Task: estimate the ML-r2SCAN+rVV10 with HSE06 band edges result for a calcium iodide (0001)/gadolinium vanadate (100) heterostructure (remark: 4f levels left out).
Answer: valence offset (film less substrate) 1.6 eV

Task: estimate the ML-r2SCAN+rVV10 with HSE06 band edges result for a gadolinium titanate (110)/tetragonal barium titanate (110) heterostructure (remark: 4f levels left out).
Answer: valence offset (film less substrate) -0.5 eV

Task: estimate the ML-r2SCAN+rVV10 with HSE06 band edges result for a gadolinium orthogallate (001)/dicopper tin trisulfide (010) heterostructure (remark: 4f levels left out).
Answer: valence offset (film less substrate) -2.9 eV

Q: What does ML-r2SCAN+rVV10 with HSE06 band edges give for a MgAl$_2$C$_2$(10$\bar{1}$1)/manganese dioxide (110) heterostructure?
A: The valence offset (film less substrate) is 1.2 eV.

Task: estimate the ML-r2SCAN+rVV10 with HSE06 band edges result for a sodium lutetium sulfide (0001)/cubic lead titanate (100) heterostructure.
Answer: valence offset (film less substrate) 1.0 eV

Q: What does ML-r2SCAN+rVV10 with HSE06 band edges give for P-3m1 BaMg2P2(0001) on F-43m BP(110)?
A: The valence offset (film less substrate) is 0.3 eV.

Q: What does ML-r2SCAN+rVV10 with HSE06 band edges give for a calcium oxide (100)/cesium auride (110) heterostructure?
A: The valence offset (film less substrate) is -1.6 eV.

Q: What does ML-r2SCAN+rVV10 with HSE06 band edges give for a Ca$_3$VN$_3$(010)/rhombohedral molybdenum disulfide (0001) heterostructure?
A: The valence offset (film less substrate) is 0.5 eV.